PbP2S6 in R3, (10-17) face / ML-r2SCAN+rVV10 / surface energy σ 0.24 J/m^2
BaSF in C2/m, O_F defect / ML-r2SCAN with HSE06 band edges (remark: further charges may be stable) / ε(-/0) − Ev 0.86 eV
monolayer HfSe2 on Ru(10-10) / ML-r2SCAN+rVV10 / unrelaxed work of separation W_sep 1.51 J/m^2
Nb7W in Im-3m / ML-DFT-r2SCAN / bulk modulus B 189 GPa
GaSnO(BO3) in Pnma, 300 K / ML-DFT-r2SCAN / phonon thermal conductivity of the isotopically pure crystal 5.5 W m-1 K-1
Si0.67Ta0.24Y0.09O1.29N0.53 glass / an ML model of a learned potential / mass density (ρ) 4.18 g/cm³
Ni2IrGe in Imm2, Ir/Ni site exchange, charge: 0 / ML-DFT-r2SCAN / ΔE for site exchange of a nearby atom pair -0.02 eV
VN on InGaAs2(001) / ML-DFT-r2SCAN / areal energy density of the interface 0.87 J/m^2